Estimates, from a fitted model

# ML-estimated thermal conductivity k [W m⁻¹ K⁻¹]; ML-estimated highest phonon frequency [cm⁻¹]; ML-estimated Young modulus [gigapascals]; ML-estimated Vickers hardness H_V [GPa]
Mn3FeO7 | 5.3 745 180 10
ScAgSe2 | 1.1 246 63 1.4
Fe2GeO5 | 6.9 839 180 7.7
RbNaSe | 1.3 176 28 0.67
Y9Al3Ga2HgS22 | 1.2 467 80 4.4
K6Mn4BrCl17 | 0.9 351 22 1.1
Pr0.05B0.95N | 23 1583 230 24
La2.9Pr0.1Bi4Co3 | 1.2 204 90 3.4
Mg2Ge0.87Si0.13 | 4.1 273 100 5.1
AlMoFe2 | 19 349 250 8.0
KAgTe | 1.0 144 36 0.61
Ba3Ti5Cu4Sb6 | 2.0 255 90 3.8
AlCr2Ga | 10 358 180 5.8
ZnBi2Se4 (#166) | 0.79 194 48 1.2
VZnFe2 | 18 305 210 5.9
Ge0.9372SeTi0.0598 (#62) | 1.4 265 46 1.5
LaFe0.25Ga0.75O3 | 3.5 698 190 7.9
SnPPd | 14 333 120 4.8
K9AsSe6 | 0.8 246 22 0.67
Sc0.87Yb0.13BSe3 | 2.5 826 53 2.8
Cs1.99Rb0.01Co3S4 | 1.6 410 42 2.3
Re3P7 | 18 532 340 15
SrTe2P4 | 1.7 458 46 2.6
CdGeS2 | 1.6 325 52 1.6